Machine-learning estimates, not calculations

trigonal Ni2In3(10-10)/cubic Si(111) | estimated r2SCAN+rVV10 (remark: this method failed a lab check: work of separation) | interface separation energy 2.64 J m⁻²
antiperovskite Ti3AlN(110)/fcc Pt(100) | estimated r2SCAN+rVV10 | interface separation energy 6.84 J m⁻²
Nb(110) on VN(001) (rock salt structure) | estimated r2SCAN+rVV10 (remark: this method has passed no lab check, and failed one on pairs that react) | work of interfacial separation per unit area 2.97 J m⁻²
orthorhombic Ni3B(010)/bcc Na(100) | estimated r2SCAN+rVV10 | interface separation energy 1.73 J m⁻²
tetragonal Ti4O5(101)/trigonal PtSe2(0001) | estimated r2SCAN+rVV10 | interface separation energy 2.27 J m⁻²
Co(0001) bonded to Zr-terminated orthorhombic perovskite-type SrZrO3(101) | estimated r2SCAN+rVV10 (remark: this method failed a lab check: a work of adhesion's change between two substrates) | work of interfacial separation per unit area 1.61 J m⁻²
tetragonal FePt(101)/fcc Pt(111) | estimated r2SCAN+rVV10 | interface separation energy 4.59 J m⁻²
cubic LiBr(100)/trigonal La2O2S(01-11) | estimated r2SCAN+rVV10 | interface separation energy 0.64 J m⁻²
Ba(110) bonded to litharge-type SnO(001) | estimated r2SCAN+rVV10 (remark: this method failed a lab check: a work of adhesion's change between two substrates) | work of interfacial separation per unit area 0.53 J m⁻²
Cmcm ZrSi2(001) on R-3m Ba2NF(01-12) | estimated r2SCAN+rVV10 (remark: this method failed a lab check: work of separation) | interface separation energy 0.53 J m⁻²
tetragonal Hf3Si2(100)/cubic HfC(100) | estimated r2SCAN+rVV10 | interface separation energy 2.92 J m⁻²
Fm-3m ThGe(100) on Cmcm SnSe(010) | estimated r2SCAN+rVV10 (remark: this method failed a lab check: work of separation) | interface separation energy 1.23 J m⁻²